Estimates from a network trained on simulations.

[ML-r²SCAN+rVV10] potassium titanium cadmium bromide (K2TiCdBr8) in Cmcm: vibrational free energy at 200 K = -21 meV per atom